Approximate values from a learned model (not first-principles results)

| compound | symmetry | system | theory | remark | result |
|---|---|---|---|---|---|
| triclinic VC10As2H8Br2Cl2 | P-1 | - | ML-r²SCAN+rVV10 | - | shear modulus 7.1 GPa |
| tetragonal In2Fe5P(001) surface | I4/mcm | - | ML-r²SCAN | - | electron work function 4.30 eV |
| IrO2(110)/1L GaSe | - | - | ML-r²SCAN+rVV10 with HSE06 band edges | this method failed a lab check | barrier height Φ_Bn 2.25 eV |
| Al(100)/1L MoTe2 | - | - | ML-r²SCAN+rVV10 with HSE06 band edges | this method failed a lab check | barrier height Φ_Bn 0.63 eV |
| K8Ag8GdBi7Cl40 | P-1 | (001) surface | ML-r²SCAN | - | surface energy 0.15 J/m2 |
| melilite-type ZnBa2Ge2O7 | - | substitutional Li on the Zn site, at the allowed chemical potentials that minimize its formation energy | ML-r²SCAN with HSE06 band edges | further charges may be stable | formation energy (E_F = E_g/2) 0.56 eV |
| SrIr2P2 | P3221 | - | ML-r²SCAN | - | static k value 46.5 |
| P63/mmc PtSn(10-10) on R3m InSe(0001) | - | - | ML-r²SCAN+rVV10 with HSE06 band edges | this method failed a lab check | barrier height Φ_Bn -0.16 eV |